## rhombohedral Mg4Ag2InGa in R-3m, #166
ML-DFT (r2SCAN) results
K0: 59 GPa

## tetragonal Mn4Fe3S7 in P-42m, #111
ML-DFT (r2SCAN) results
K0: 25 GPa

## triclinic NaInPbSe4 in P1, #1
ML-r2SCAN+rVV10 results
K0: 21 GPa

## tetragonal Rh2MoGa in P4/mmm, #123
ML-DFT (r2SCAN) results
K0: 248 GPa

## monoclinic Rh11VO18 in Pc, #7
ML-r2SCAN+U results
K0: 254 GPa

## rhombohedral Zr8C4N3 in R-3m, #166
ML-DFT (r2SCAN) results
K0: 221 GPa

## monoclinic SrAlPS4 in P21/m, #11
ML-r2SCAN+rVV10 results
K0: 30 GPa

## orthorhombic AcC6N9 in Cmcm, #63
ML-DFT (r2SCAN) results
K0: 26 GPa

## tetragonal tungsten bronze K2LaNb5O15 in P4/mbm, #127
ML-DFT (r2SCAN) results
K0: 173 GPa

## Ru2InSb5 in Pcca
ML-r2SCAN+rVV10 results
K0: 105 GPa

## tetragonal Sr2Sc2TlPS8 in I-42d, #122
ML-DFT (r2SCAN) results
K0: 43 GPa

## rhombohedral Hf2Mn3Co in R-3m, #166
ML-DFT (r2SCAN) results
K0: 112 GPa